Estimated by a model fitted to DFT

| Crystal | Symmetry | Case | Theory | Migration barrier [eV] |
|---|---|---|---|---|
| SiC | P63mc | Mn migration by the vacancy mechanism, 4H, on C's site, paired with a vacancy of C, charge -1 | surrogate r²SCAN | 4.4 |